# Approximate values from a learned model for known or invented materials

[ML-DFT (r2SCAN)] tetragonal Hg2GeSe4 (space group I-4): static dielectric constant κ = 17.3